MgHg (space group P-42_1m) by ML-r2SCAN+rVV10 -> bulk modulus K 54 GPa
Mg3Be8Ga8SnN16 (space group P21/c) by ML-HSE06 hybrid DFT -> static dielectric constant κ 17.1
YCu3O6 (space group P6/mmm) by ML-r2SCAN meta-GGA -> static dielectric constant κ 17.3
amorphous B39H30N31 at 2.744 g/cm³ by ML-r2SCAN meta-GGA (remark: a learned potential made the glass) -> DC dielectric constant 8.0
Si0.51Al0.25Sr0.24O1.635 glass by an ML model of a learned potential -> mass per unit volume 2.96 g/cm^3
Ca3Al2P4 (space group C2/c), P-on-Al antisite defect (PAl) by ML-r2SCAN with HSE06 band edges (remark: further charges may be stable) -> donor level (0/1+) above Ev 0.80 eV
Mg8PtGa2 (space group C2/m) by ML-r2SCAN meta-GGA -> predicted band-gap energy 0.00 eV
Li3MnAl2NbO7 (space group Pc) by ML-r2SCAN meta-GGA -> static dielectric constant κ 14.1
TlNbO4 (space group C2/m), (010) facet, from the bulk band edges by ML-r2SCAN+U -> ionization energy 6.91 eV
amorphous Si43Ti38La19 oxynitride with 15% N by ML-HSE06 hybrid DFT (remark: a learned potential made the glass) -> predicted energy gap including band tails 3.64 eV
Sc(0001)/1L SnO junction by ML-r2SCAN+rVV10 with HSE06 band edges (remark: this method failed a lab check) -> Schottky barrier Φn 1.61 eV
Rh3Te2 (space group Cmcm), (130) surface by ML-r2SCAN+rVV10 -> E_vac − EF 4.63 eV
GaAlBeSi (space group R3m) by ML-r2SCAN meta-GGA -> rigidity modulus 39.8 GPa
NaCuZrS3 (space group Cmcm), Nb incorporated on the Zr sublattice (NbZr), optimal growth conditions for forming the defect by ML-r2SCAN with HSE06 band edges (remark: further charges may be stable) -> formation energy (EF = Eg/2) 0.67 eV
Ra3Y4Cr2Cd2Se14 (space group P21/c) by ML-HSE06 hybrid DFT -> predicted band-gap energy 1.70 eV
amorphous Hf50W24Zr13Sn13 oxide by ML-r2SCAN+rVV10 (remark: a learned potential made the glass) -> E-modulus 100 GPa